Formula; Space group; System; Theory; Median mean free path of heat carriers [nm]
Ruddlesden-Popper Sr2MnO4; -; temperature: 300 K; ML-r2SCAN+U; 44
Sn2CoTeO6; Fm-3m; temperature: 300 K; ML-r2SCAN+U; 3.14
BaCaV4Pt4O16; P1; at 300 K; ML-r2SCAN+U; 25.2
NaCu(SeO4)2; P-1; temperature: 300 K; ML-r2SCAN; 6.2
BaCeN2; P6_3/mmc; temperature: 300 K; ML-r2SCAN; 7.2
MgGaON; Pca2_1; temperature: 300 K; ML-r2SCAN; 202
BaMnO2Br; Cmcm; temperature: 300 K; ML-r2SCAN+U; 12.8
La2YMgO5Cl; Pcca; temperature: 300 K; ML-r2SCAN+rVV10; 14.9
MnPdCoO6; C2/c; temperature: 300 K; ML-r2SCAN+U; 74
SrMgCuO3; C2/m; at 300 K; ML-r2SCAN; 28.0
BaBe(TeO3)2; C2/c; at 300 K; ML-r2SCAN; 9.6
aluminum tantalate (AlTaO4); I-4; temperature: 300 K; ML-r2SCAN; 8.6
NaZnIrF6; P-31c; temperature: 300 K; ML-r2SCAN; 15.9
Ac3VO6; R-3; temperature: 300 K; ML-r2SCAN+U; 40
SnBa2O3F2; P31m; at 300 K; ML-r2SCAN+rVV10; 9.2
CrSnF7; C2/c; temperature: 300 K; ML-r2SCAN+U; 15.5